These calculated values have been blurred a little, so none is exact

gallium(III) nitride (GaN), F_{N}-V_{Ga} complex by approximate HSE06 hybrid DFT → association energy (F_{N}^2+ + V_{Ga}^2- -> (F_{N}-V_{Ga})^0, isolated defects minus complex) 3.82 eV